Estimates, from a fitted model

Typical value at room temperature, ML-estimated average atomic volume of Zn4H6S4: 16.72 Å³
Typical value at room temperature, ML-estimated average atomic volume of SrGeN2: 14.86 Å³
Typical value at room temperature, ML-estimated average atomic volume of NaB6Br6: 22.6 Å³
Typical value at room temperature, ML-estimated average atomic volume of RbCrCuF6: 14.61 Å³
Typical value at room temperature, ML-estimated average atomic volume of NaLaTiO4: 12.72 Å³
Typical value at room temperature, ML-estimated average atomic volume of Gd3NbSe3O4: 17.95 Å³
Typical value at room temperature, ML-estimated average atomic volume of KMnBr3: 29.6 Å³
Typical value at room temperature, ML-estimated average atomic volume of Sn4N3 (No. 8): 18.84 Å³